compound & symmetry & method & remark & result \\
\hline
Ca0.5Pb0.5HfO3/SrHfO3 on Ba0.5Ca0.5Zr0.25Hf0.75O3(001) & - & an ML model of a dielectric-dependent hybrid + spin-orbit coupling & this method failed a lab check & CBO (second layer − the first layer) 0.6 eV \\
monolayer MoSi2N4 on a Pt3Sn(111) electrode & - & ML-r²SCAN+rVV10 & - & work of separation without relaxation 0.5 J/m2 \\
SrMg8Al4 & I4/mmm & ML-r²SCAN & - & predicted VBM–CBM gap 0.0 eV \\
ordered Sr0.5Ca0.5NdGaO4 & P21 & ML-r²SCAN & - & modulus of elasticity in shear 58 GPa \\
amorphous (ZrO2)0.87(HfO2)0.093(Nb2O5)0.036 & - & ML-r²SCAN+rVV10 & a learned potential made the glass & per-atom formation energy -3.6 eV atom⁻¹ \\
amorphous Ge29As9Se57S5 & - & ML-r²SCAN+rVV10 & a learned potential made the glass & E 17 GPa \\
SrMn4TeP6O23 & P-1 & ML-HSE & - & predicted VBM–CBM gap 2.8 eV \\
Mg2Sn5As2S3O5 & Cmc21 & ML-r²SCAN+rVV10 & - & predicted VBM–CBM gap 0.5 eV \\